Task: estimate the ML-r²SCAN with HSE06 band edges result for interstitial O in Ga4TiO8 (space group C2/m) (remark: further charges may be stable).
Answer: (+/0) level relative to the valence band maximum 1.65 eV